A fitted model's guesses for known or invented materials:

Formula & Symmetry & System & Method & Remark & Result \\
\hline
Hf$_2$N$_2$Se & P6$_3$/mmc & Al$_{Hf}$ defect & ML-r²SCAN with HSE06 band edges & further charges may be stable & transition level above valence band (0/-1) 0.0 eV \\
LaPd8Mg4 & Cm & - & ML-DFT (r2SCAN) & - & formation energy -0.6 eV/atom \\